# Machine-learning estimates for known or invented materials (not first-principles results)

ML-r²SCAN+rVV10 run on Ga (010) bonded to Mg₂SiO₄ (100) (remark: this method failed a lab check) finished: interfacial work of separation = 0.8 J/m2
ML-r²SCAN+rVV10 run on trigonal Cu₅InTe₄ (P3m1) finished: enthalpy of formation = -0.1 eV per atom
ML-r2SCAN run on hexagonal TaGa₄MoIr₂ (P-6), (10-11) surface plane finished: specific surface energy = 1.7 J/m2
ML-r²SCAN+rVV10 run on melt-quenched amorphous magnesium lanthanum oxide (La/(Mg+La) = 0.22) (remark: a learned potential made the glass) finished: formation energy = -3.0 eV per atom
ML-r2SCAN run on orthorhombic PoF₄ (P2₁2₁2₁) finished: enthalpy of formation = -2.3 eV per atom
ML-r2SCAN run on ScGa3O6 (Ia-3) finished: ε_inf = 4.1
ML-r²SCAN+rVV10 run on monoclinic AuNa₅Te₈ (C2), (100) surface plane, from the bulk band edges finished: ionization potential = 5.0 eV
ML-r2SCAN run on orthorhombic LuAu₂ScS₄ (Pmc2₁) finished: ε_s = 14
ML-r²SCAN+rVV10 run on triclinic LiCaSnCl₅ (P1), (1-11) surface plane finished: specific surface energy = 0.3 J/m2
ML-HSE06 run on orthorhombic Ni₂SnSb (Pmma) finished: predicted VBM–CBM gap = 0.0 eV
ML-evGW0 run on orthorhombic Sr₃TiN₃H (Cmcm) finished: predicted VBM–CBM gap = 3.1 eV
an ML model of the study of a defect (r²SCAN+rVV10, against HSE06's band edges, with one trapped carrier's self-interaction removed) run on Ca3GdI3 (P21/m), interstitial H (remark: further charges may be stable) finished: defect formation energy E_f (E_F at midgap, most favorable chemical potentials) = 0.4 eV
an ML model of a dielectric-dependent hybrid+SOC run on interface of NaSbO₃ with Ba₀.₅Sr₀.₅TiO₃ (substrate: SrSnO₃(001)) (remark: this method failed a lab check) finished: conduction band offset E_c(Ba₀.₅Sr₀.₅TiO₃) − E_c(NaSbO₃) = 1.3 eV
ML-HSE06 run on Rb4V2O7 (C2/m) finished: predicted VBM–CBM gap = 5.1 eV
ML-r2SCAN run on rhombohedral K₂RbSbF₆ (R3) finished: CBM effective mass = 2.0 mₑ
ML-r²SCAN+D3 run on melt-quenched amorphous Ga–Al–Ge–Se (11 at.% Ga, 9 at.% Al, 29 at.% Ge and 51 at.% Se) (remark: a learned potential made the glass) finished: formation energy = -0.4 eV per atom
ML-r²SCAN+rVV10 run on melt-quenched amorphous Ag–Si–Sb–S (10 at.% Ag, 21 at.% Si, 4 at.% Sb and 65 at.% S) (remark: a learned potential made the glass) finished: Young's modulus (Y) = 19 GPa
ML-r2SCAN run on LuV3O9 (C2/c), (131) surface finished: E_ads(C) from r2SCAN = 4.2 eV
ML-r2SCAN run on tetragonal Ba₃Sr₃Mg₁₄Hg₈ (I4/mmm) finished: ħω_p (r²SCAN) = 3.0 eV
ML-DD-r²SCANH with spin-orbit coupling run on SrBiO2I (Cmcm) finished: predicted VBM–CBM gap = 4.7 eV
ML-HSE06 run on hexagonal CaNiBSe₃ (P6₃/m) finished: predicted VBM–CBM gap = 1.5 eV
ML-r2SCAN run on melt-quenched amorphous SiYOx (Si:Y = 55:45) (remark: a learned potential made the glass) finished: predicted E_g including tail states = 4.7 eV
ML-r2SCAN run on orthorhombic Nb₅MoC₆ (Pmma), Nb–C antisite pair, charge: 0 finished: formation energy of a pair of neighbouring anti-site defects = 8.9 eV
ML-PBEsol run on cubic TiMo₃C₃ (Pm-3m), (100) surface plane finished: specific surface energy = 1.8 J/m2
ML-r²SCAN with HSE06 band edges run on Ta₂Ni/CdZnTe₂ (001) (remark: this method failed a lab check) finished: Schottky barrier to the conduction band = 0.9 eV
ML-r2SCAN run on melt-quenched amorphous aluminum silicon magnesium oxide (Si/(Al+Si+Mg) = 0.2, Mg/(Al+Si+Mg) = 0.03) (remark: a learned potential made the glass) finished: predicted E_g including tail states = 4.3 eV
ML-r²SCAN with HSE06 band edges run on ScCo/Si (001), with B segregated at the interface (remark: this method failed a lab check) finished: Schottky barrier to the conduction band = 0.2 eV
ML-r2SCAN run on La3NbV2Ga4Ru7 (I4/mmm) finished: room-temperature resistivity = 61 μΩ-cm
ML-r2SCAN run on triclinic Mn₃Al₃Si₂ (P1) finished: enthalpy of formation = -0.2 eV per atom
ML-r²SCAN+rVV10 with HSE06 band edges run on V (110) bonded to Sr-terminated SrSnO₃ (010) finished: Schottky barrier to the conduction band = -0.2 eV
ML-r2SCAN run on hydrogen in gold at 800 K finished: intergranular segregation free energy = -0.1 eV
ML-r2SCAN run on tetragonal CoNi₂ZnN (P4/mmm), (113) surface plane finished: specific surface energy = 1.8 J/m2